Values estimated by a neural network for materials that may not exist:

We ran ML-r²SCAN on LuTa/SiO2 (remark: a learned potential made the glass; this method failed a lab check) and found that its effective work function is 3.30 eV.

We ran ML-r²SCAN on Co3Be on amorphous SiO2 (remark: a learned potential made the glass; this method failed a lab check) and found that its effective work function is 4.18 eV.

When PbSn/ZrO2, interfacial oxygen 7 nm⁻² is calculated with ML-r²SCAN (remark: a learned potential made the glass; this method failed a lab check), the effective work function is 4.72 eV.

We ran ML-r²SCAN on Si3Co/ZrO2 (remark: a learned potential made the glass; this method failed a lab check) and found that its effective work function is 3.89 eV.

When Nb3Ga on amorphous ZrO2 is calculated with ML-r²SCAN (remark: a learned potential made the glass; this method failed a lab check), the effective work function is 3.98 eV.

We ran ML-r²SCAN on Ti3Au/ZrO2 (remark: a learned potential made the glass; this method failed a lab check) and found that its effective work function is 3.80 eV.

When Co3Ga/HfO2 is calculated with ML-r²SCAN (remark: a learned potential made the glass; this method failed a lab check), the effective work function is 4.15 eV.

When W3Zr/ZrO2, interfacial oxygen 4.5 nm⁻² is calculated with ML-r²SCAN (remark: a learned potential made the glass; this method failed a lab check), the effective work function is 3.89 eV.

We ran ML-r²SCAN on Mn3Ru/SiO2 (remark: a learned potential made the glass; this method failed a lab check) and found that its effective work function is 4.29 eV.

When Nb3W on amorphous HfO2 is calculated with ML-r²SCAN (remark: a learned potential made the glass; this method failed a lab check), the effective work function is 3.76 eV.

We ran ML-r²SCAN on Cu3V on amorphous SiO2 (remark: a learned potential made the glass; this method failed a lab check) and found that its effective work function is 4.06 eV.

We ran ML-r²SCAN on crystalline W3Al/ZrO2 (remark: a learned potential made the glass; this method failed a lab check) and found that its effective work function is 3.93 eV.

We ran ML-r²SCAN on largely disordered HfNi on amorphous ZrO2 with 4.5 O/nm² between them (remark: a learned potential made the glass; this method failed a lab check) and found that its effective work function is 3.59 eV.

We ran ML-r²SCAN on crystalline TaZrN2/HfO2, interfacial oxygen 4.5 nm⁻² (remark: a learned potential made the glass; this method failed a lab check) and found that its effective work function is 4.29 eV.

We ran ML-r²SCAN on largely disordered AgRe/ZrO2, interfacial oxygen 4.5 nm⁻² (remark: a learned potential made the glass; this method failed a lab check) and found that its effective work function is 4.75 eV.

When Pt3Tc on amorphous SiO2 is calculated with ML-r²SCAN (remark: a learned potential made the glass; this method failed a lab check), the effective work function is 4.96 eV.